YHfSi (P4/nmm) was studied in ML-DFT-r2SCAN, where its abs. cross section per particle volume (small sphere in water, 700–1350 nm) equals 6.36 μm²/μm³.
Within ML-DFT-r2SCAN, tetragonal Ru₂CoHfB (P4/mmm) is found to have an abs. cross section per particle volume (small sphere in water, 700–1350 nm) of 4.27 μm²/μm³.
Within ML-DFT-r2SCAN, orthorhombic RuNiGd₃ (Pmmn) is found to have an abs. cross section per particle volume (small sphere in water, 700–1350 nm) of 5.00 μm²/μm³.
Within ML-DFT-r2SCAN, tetragonal AlMn₄Nb₃ (P4/mmm) is found to have an abs. cross section per particle volume (small sphere in water, 700–1350 nm) of 3.54 μm²/μm³.
Li2Sc2NiIr2Rh (P-3m1) was studied in ML-DFT-r2SCAN, where its abs. cross section per particle volume (small sphere in water, 700–1350 nm) equals 4.20 μm²/μm³.
rhombohedral Ni₄GaHfGe₅ (R3m) was studied in ML-DFT-r2SCAN, where its abs. cross section per particle volume (small sphere in water, 700–1350 nm) equals 4.79 μm²/μm³.
rhombohedral Al₂Ta₃V₃ (R32) was studied in ML-DFT-r2SCAN, where its abs. cross section per particle volume (small sphere in water, 700–1350 nm) equals 4.17 μm²/μm³.
tetragonal Co₁₀TbSi₂ (P4/nmm) was studied in ML-DFT-r2SCAN, where its abs. cross section per particle volume (small sphere in water, 700–1350 nm) equals 4.10 μm²/μm³.
tetragonal Al₂Mo₄TiSc (P4/mmm) was studied in ML-DFT-r2SCAN, where its abs. cross section per particle volume (small sphere in water, 700–1350 nm) equals 4.19 μm²/μm³.
tetragonal Pt₃YLa₂Si₄ (P4̄m2) was studied in ML-DFT-r2SCAN, where its abs. cross section per particle volume (small sphere in water, 700–1350 nm) equals 7.22 μm²/μm³.
monoclinic Ni₉SrSi₃ (C2/m) was studied in ML-DFT-r2SCAN, where its abs. cross section per particle volume (small sphere in water, 700–1350 nm) equals 4.46 μm²/μm³.
Sr2CaBiO6 (C2/m) was studied in ML-DFT-r2SCAN, where its abs. cross section per particle volume (small sphere in water, 700–1350 nm) equals 5.83 μm²/μm³.
Within ML-DFT-r2SCAN, monoclinic Zn₃NbBa₃ (C2/m) is found to have an abs. cross section per particle volume (small sphere in water, 700–1350 nm) of 6.64 μm²/μm³.
Within ML-DFT-r2SCAN, Ba9Ta2Si15Os6 (I4/m) is found to have an abs. cross section per particle volume (small sphere in water, 700–1350 nm) of 6.04 μm²/μm³.
Sr4MgZn2CdBi8 (P-3c1) was studied in ML-r2SCAN+rVV10, where its abs. cross section per particle volume (small sphere in water, 700–1350 nm) equals 8.18 μm²/μm³.
hexagonal Zr₅BeSb₃ (P6₃/mcm) was studied in ML-DFT-r2SCAN, where its abs. cross section per particle volume (small sphere in water, 700–1350 nm) equals 4.93 μm²/μm³.